Machine-learning estimates, not calculations

ML-predicted HSE06 hybrid DFT run on α-quartz silica in P3_221, no. 154, Be-Cr pair (Be_Si–Cr_i) finished: complex binding energy ((Be_Si–Cr_i)^{×} from Be_Si′ + Cr_i^{•}, energy released on pairing) = 4.11 eV
estimated HSE06 hybrid DFT run on α-alumina in R-3c, no. 167, C-Fe pair (C_O–Fe_Al) finished: complex binding energy ((C_O–Fe_Al)^{•••} from C_O^{•••} + Fe_Al^{×}, energy released on pairing) = 1.52 eV
estimated HSE06 hybrid DFT run on zincblende gallium arsenide in F-43m, no. 216, Nb-Cr pair (Nb_Ga–Cr_i) finished: complex binding energy ((Nb_Ga–Cr_i)^{•} from Nb_Ga^{×} + Cr_i^{•}, energy released on pairing) = 0.54 eV
ML-HSE06 hybrid DFT run on 3C-silicon carbide in F-43m, no. 216, La-O pair (La_Si–O_C) finished: complex binding energy ((La_Si–O_C)^{•} from La_Si′ + O_C^{••}, energy released on pairing) = 2.86 eV
surrogate HSE06 hybrid DFT run on ferroelectric orthorhombic hafnium oxide, Sn-Ti pair (Sn_Hf–Ti_Hf) finished: complex binding energy (Fermi level in the middle of the gap, energy released on pairing) = 0.11 eV
ML-estimated HSE06 hybrid DFT run on bixbyite yttrium oxide, K-O pair (K_Y–O_i) finished: complex binding energy ((K_Y–O_i)′ from K_Y′ + O_i^{×}, energy released on pairing) = 1.07 eV
ML-estimated HSE06 hybrid DFT run on wurtzite gallium nitride in P6_3mc, no. 186, Ge-Ga pair (Ge_Ga–Ga_i) finished: complex binding energy ((Ge_Ga–Ga_i)^{••} from Ge_Ga^{•} + Ga_i^{•}, energy released on pairing) = -0.23 eV
ML-estimated HSE06 hybrid DFT run on β-Ga2O3 in C2/m, La on Ga's site next to S on O's site finished: complex binding energy (Fermi level at the host's own trapped hole's level, energy released on pairing) = 0.14 eV
ML-estimated HSE06 hybrid DFT run on HfZrO4 in Pc, W on Hf's site next to a vacancy of O, an ordered alloy finished: complex binding energy ((W_Hf–V_O)′′′′ from W_Hf′′′ + V_O′, energy released on pairing) = 1.53 eV